These calculated values have been blurred a little, so none is exact.

The top of the highest hop in which the guest moves for V(Si)-mediated B(Si) diffusion in 4H-SiC (P6_3mc, q = -2, unpaired electrons: 3), according to approximate r2SCAN, is 3.45 eV.
Our approximate HSE06 estimate of the top of the highest hop in which the guest moves for V(Zn)-mediated Si(Zn) diffusion in zincblende ZnS (F-43m, q = 0) is 2.16 eV.
Approximate HSE06 top of the highest hop in which the guest moves for V(Ga)-mediated Ge(Ga) diffusion in β-Ga2O3 (C2/m, q = -2): 3.0 eV.
Within the approximate r2SCAN approximation, the top of the highest hop in which the guest moves for Zr migration by the vacancy mechanism in TiO2 (P42/mnm, rutile, on Ti's site, paired with a vacancy of Ti, charge -4) takes the value about 2.17 eV.
The top of the highest hop in which the guest moves for Zr migration by the vacancy mechanism in AlAs (F-43m, zinc-blende, on Al's site, paired with a vacancy of Al, charge -2), according to approximate HSE06, is about 0.01 eV.
Question: For V(Co)-mediated Re(Co) diffusion in hcp Co (P6_3/mmc), what is the top of the highest hop in which the guest moves in approximate r2SCAN? Answer: about 1.1 eV.
For V(Ni)-mediated Ga(Ni) diffusion in fluorite-type NiSi2 (Fm-3m) (remark: In r2SCAN the search met a form with two or more host atoms on other elements' sites, 3.3 eV under the path's top; The r2SCAN search in 96 sites also met a path whose top is at only about 3.0 eV), we find the approximate r2SCAN top of the highest hop in which the guest moves to be about 0.44 eV.
The approximate r2SCAN top of the highest hop in which the guest moves for V(Au)-mediated Si(Au) diffusion in Au is 0.07 eV.
Note that the approximate r2SCAN top of the highest hop in which the guest moves for V(Al)-mediated Sn(Al) diffusion in Al1 N1 (q = -2) is about 1.5 eV.
What does approximate HSE06 give for the top of the highest hop in which the guest moves of C migration by the vacancy mechanism in HfO2 (Pca21, polar orthorhombic, on O's site, paired with a vacancy of O, charge -2)? 3.18 eV.
We consider V(O)-mediated N(O) diffusion in zircon-type HfSiO4 (I4_1/amd, q = -1) (remark: At the highest saddle the closed shell isn't the lowest electronic state), for which the approximate r2SCAN top of the highest hop in which the guest moves is 4.06 eV.
In approximate HSE06, the top of the highest hop in which the guest moves associated with W migration by the vacancy mechanism in TiO2 (P42/mnm, rutile, on Ti's site, paired with a vacancy of Ti, charge -2) is 2.02 eV.
